1. SnCu$_{2}$HfCa$_{2}$S$_{6}$ [Pmc2$_{1}$]: ML-r²SCAN estimated band gap 0.7 eV
2. triclinic Tb3AuO6 [P-1], Zr(Tb) center: ML-DD-RSH-CAM (remark: further charges may be stable; 4f levels left out) transition level above valence band (+1/0) 3.4 eV
3. In$_{6}$YBa [P4/mmm]: ML-r²SCAN shear modulus 24 GPa
4. P-31m CdAs2O6(10-10) on Pm-3m Cu3Au(100): ML-r2SCAN+rVV10 (remark: this method failed a lab check) work of separation 2.0 J/m²